Estimates from a network trained on simulations for materials that may not exist

Within ML-r²SCAN, Ta2Si on AlGaAs2(001) is found to have a γ_int of 1.35 J/m².
Within ML-r²SCAN, the interface between Pd2Ge and AlGaAs2(001) is found to have a γ_int of 0.90 J/m².
the interface between HfH2 and c-BN(001) was studied in ML-r²SCAN, where its γ_int equals 3.11 J/m².
Within ML-r²SCAN, PtPb4 on ZnO(0001) is found to have a γ_int of 0.98 J/m².
the interface between TiNi and Ge(100) was studied in ML-r²SCAN, where its γ_int equals 0.22 J/m².
VRh3 on F-terminated diamond(001) was studied in ML-r²SCAN, where its γ_int equals -1.68 J/m².
Ti3Ga on GaP(110) was studied in ML-r²SCAN, where its γ_int equals -0.10 J/m².
the interface between V3Rh and Si(111), with interfacial Te was studied in ML-r²SCAN, where its γ_int equals 0.44 J/m².
Within ML-r²SCAN, the interface between ZrRu and CdZnTe2(001) is found to have a γ_int of 0.69 J/m².
the interface between Ho and 3C-SiC(110) was studied in ML-r²SCAN, where its γ_int equals 0.80 J/m².
Within ML-r²SCAN, the interface between LaB6 and Si(111) is found to have a γ_int of 1.51 J/m².
Within ML-r²SCAN, the interface between TiCr2 and SiGe(100) is found to have a γ_int of 0.23 J/m².
ScNi2Ga on ZnTe(001) was studied in ML-r²SCAN, where its γ_int equals 0.04 J/m².
Within ML-r²SCAN, the interface between ScAl3 and ZnO(000-1) is found to have a γ_int of -5.23 J/m².
the interface between TaRu and diamond(111) was studied in ML-r²SCAN, where its γ_int equals 2.98 J/m².
Within ML-r²SCAN, Nb5Si3 on Ga2AsP(001) is found to have a γ_int of 1.04 J/m².